- Zr3Re10N20 (space group Pnnm, no. 58), (100) surface: ML-RPBE ΔE_OH* (RPBE) -0.8 eV
- Hf(0001)/single-layer PtS2 junction: ML-r2SCAN+rVV10 unrelaxed interfacial cleavage energy 4.9 J/m²